Surrogate-model predictions

Crystal  Space group  Case  Theory  Result
SiC  -  In(Si) diffusing via V(Si) carrying total charge +1, 4H  ML-predicted HSE06  migration barrier 7.02 eV
Ge  -  -1 state of Ga atom at an interstitial site, diamond-cubic  ML-estimated r2SCAN  hopping barrier for long-range diffusion 0.79 eV
ZnTe  F-43m  C in interstitial configuration in the 0 charge state, zinc-blende  ML-estimated r2SCAN  activation energy for migration 0.62 eV
SnO2  P42/mnm  C atom at an interstitial site in the -2 charge state, rutile  ML-predicted HSE06  activation energy for migration 1.62 eV
ZrO2  P42/nmc  Mo_i^+6, tetragonal  surrogate r2SCAN  kinetic barrier to long-range diffusion 3.14 eV
MgO  Fm-3m  N interstitial [-3], rock-salt  surrogate r2SCAN  activation energy for migration 1.97 eV
SiO2  P3221  N migration by the vacancy mechanism, α-quartz, on O's site, paired with a vacancy of O, charge +3  ML-estimated HSE06  hopping barrier for long-range diffusion 3.36 eV
ZnO  P63mc  interstitial Pd, q = +2, wurtzite  ML-estimated r2SCAN  diffusion barrier 1.01 eV
Al2O3  R-3c  Co_int carrying total charge +2, corundum  estimated r2SCAN  kinetic barrier to long-range diffusion 3.17 eV
WS2  -  As interstitial in charge state -1, bulk 2H  surrogate HSE06  energy barrier for diffusion (excluding formation) 0.99 eV
SnO  -  H interstitial carrying total charge -1, tetragonal  ML-predicted HSE06  migration barrier 0.5 eV
GaAs  F-43m  vanadium migration by the interstitial mechanism, zinc-blende, charge +1  ML-predicted HSE06  migration barrier 0.98 eV